intermetallic Ni3Co2 (space group I4/mmm, No. 139); ML-r2SCAN; plasma frequency 7.04 eV
film of VZn3 on Si(001); ML-r2SCAN with HSE06 band edges (remark: this method failed a lab check); electron barrier 0.47 eV
ZnS0.0625Te0.9375/In0.0625Al0.9375Sb on InP(001); ML-HSE06 with spin–orbit coupling (remark: this method failed a lab check); electron barrier from the first layer into the second -0.38 eV
amorphous Ge15Sb9S76; an ML model of a learned potential; density 2.67 g/cm³
amorphous cobalt-tellurium (35 at.% Co and 65 at.% Te); ML-r2SCAN with HSE06's shift (remark: a learned potential made the glass; this method failed a lab check); estimated Tauc gap 1.32 eV
IrBeSi (iridium beryllium silicide) (space group F-43m, No. 216), (111) surface plane; ML-RPBE; adsorption energy of H by RPBE -0.34 eV
P42/nmc ZrO2(001) on Pbcn W2C(010); ML-r2SCAN+rVV10 (remark: this method failed a lab check); work of separation 3.27 J/m²
Al2TaO5 (space group P3); ML-r2SCAN; electron effective mass 3.4 electron masses
intermetallic HfNi (space group Pmma, No. 51), neutral nickel monovacancy, at the Ni-rich extreme; ML-r2SCAN; formation energy 1.88 eV
Ba2ZnWN4 (barium zinc tungsten nitride) (space group Fddd, No. 70), zinc vacancy migration, ion charge: 2, path: the easiest; ML-HSE06 on a learned potential's paths; migration barrier 2.31 eV
AgBaSeF (space group P4/nmm, No. 129), indium replacing silver; ML-DD-RSH-CAM (remark: further charges may be stable); transition level above valence band (+1/0) 1.97 eV
Pt2Si(112) [I4/mmm] deposited on LaGa2(0001) [P6/mmm]; ML-r2SCAN+rVV10 (remark: this method failed a lab check); work of separation 3.17 J/m²